Estimated by a model fitted to DFT

In4Se3(010) [Pnnm]/KSnAs(10-10) [P6_3mc] stack by surrogate r2SCAN+rVV10 => work of separation 0.46 J/m²
SiO2(101) [I-42d]/P(010) [Cmce] stack by surrogate r2SCAN+rVV10 => work of separation 0.86 J/m²
PdAs2(110) [Pa-3]/TaAs(101) [I4_1md] stack by surrogate r2SCAN+rVV10 => work of separation 2.68 J/m²
AgMg(110)/Pb-terminated PbTiO3(100) stack by surrogate r2SCAN+rVV10 (remark: this method failed a lab check: a work of adhesion's change between two substrates) => work of separation 0.88 J/m²
I41md TaAs(001) on F-43m NiMnSb(110) by surrogate r2SCAN+rVV10 => work of separation 3.3 J/m²
Fm-3m Pt(110) on Cmcm ZrSi2(010) by surrogate r2SCAN+rVV10 => work of separation 5.06 J/m²
Fm-3m Rh(111) on P42/mnm Bi2MgO6(100) by surrogate r2SCAN+rVV10 (remark: this method failed a lab check: work of separation) => work of separation 3.2 J/m²
Au(100) [Fm-3m]/Ba2CaWO6(112) [I4/m] stack by surrogate r2SCAN+rVV10 (remark: this method failed a lab check: work of separation) => work of separation 1.08 J/m²
Nb3Pt(110) [Pm-3n]/LaSe(100) [Fm-3m] stack by surrogate r2SCAN+rVV10 => work of separation 2.27 J/m²
LaS(100) [Fm-3m]/AgAlS2(101) [I-42d] stack by surrogate r2SCAN+rVV10 (remark: this method failed a lab check: work of separation) => work of separation 1.13 J/m²
CdSnP2(110) [I-42d]/Si3Ge(210) [P-4m2] [diamond structure (310)] stack by surrogate r2SCAN+rVV10 => work of separation 1.97 J/m²
Pnma TiSi(210) on I4/mcm Fe2B(101) by surrogate r2SCAN+rVV10 => work of separation 3.55 J/m²
Pm-3m SmRh(110) on R-3c AlF3(10-14) by surrogate r2SCAN+rVV10 (remark: this method failed a lab check: work of separation) => work of separation 1.48 J/m²
NbSi2(0001) [P6_222]/GaPO4(0001) [P3_121] stack by surrogate r2SCAN+rVV10 (remark: this method failed a lab check: work of separation) => work of separation 2.11 J/m²
Ta5N6(0001) [P6_3/mcm]/SrSb2O6(11-20) [P-31m] stack by surrogate r2SCAN+rVV10 (remark: this method failed a lab check: work of separation) => work of separation 3.85 J/m²
Cmcm Pd3Te2(110) on I4/mmm La2O2Te(101) by surrogate r2SCAN+rVV10 (remark: this method failed a lab check: work of separation) => work of separation 0.97 J/m²
Pmc21 AlGaN2(010) [wurtzite (10-10)] on F-43m BN(100) by surrogate r2SCAN+rVV10 => work of separation 2.53 J/m²
Al(111) [Fm-3m]/CaS(100) [Fm-3m] stack by surrogate r2SCAN+rVV10 (remark: this method failed a lab check: work of separation) => work of separation 0.51 J/m²
CoSi2(111) [Fm-3m]/Rh(111) [Fm-3m] stack by surrogate r2SCAN+rVV10 => work of separation 4.51 J/m²
Ti4O5(101) [I4/m]/BaAgP(0001) [P6_3/mmc] stack by surrogate r2SCAN+rVV10 (remark: this method failed a lab check: work of separation) => work of separation 0.81 J/m²
Pnma Ca3SiO(100) on F-43m ScPdSb(110) by surrogate r2SCAN+rVV10 => work of separation 1.6 J/m²
Ta(110) [Im-3m]/Sr2Ge(010) [Pnma] stack by surrogate r2SCAN+rVV10 (remark: this method failed a lab check: work of separation) => work of separation 2.16 J/m²
TaSi2(0001) [P6_422]/Ca(100) [Fm-3m] stack by surrogate r2SCAN+rVV10 => work of separation 2.04 J/m²
V2AlC(10-10) [P6_3/mmc]/Pa(110) [I4/mmm] stack by surrogate r2SCAN+rVV10 => work of separation 3.13 J/m²